Task: estimate the ML-r²SCAN+rVV10 result for Hg3PbO2F6 (space group P-3m1, #164).
Answer: hole mass (in the ab plane) 2.78 m_e

Task: estimate the ML-r²SCAN+rVV10 shifted to the HSE06 gap result for BaSnAs2 (space group I-42d, #122).
Answer: predicted onset above band gap 0.514 eV

Q: What does ML-r²SCAN+rVV10 with HSE06 band edges give for cubic Fe(100) on top of rhombohedral ScBO3(10-14) (remark: this method failed a lab check)?
A: The hole barrier is 4.67 eV.

Q: What does ML-r²SCAN+U shifted to the HSE06 gap give for Ba2PrV3O11 (space group P21/c)?
A: The onset of direct absorption at 10 per μm is 5.22 eV.

Task: estimate the ML-r²SCAN+rVV10 result for N26H30O19 (space group C2, #5).
Answer: predicted least direct gap 2.53 eV

Task: estimate the ML-r2SCAN result for TbPtF7 (space group P21/c).
Answer: Poisson ratio 0.249

Q: What does ML-r²SCAN+U+rVV10 give for KMnCl3 (space group Pnma, #62)?
A: The Young's modulus is 40.0 GPa.

Q: What does ML-r2SCAN give for MnZr4S8 (space group R-3m, #166)?
A: The elastic constant (C44) is 28.3 GPa.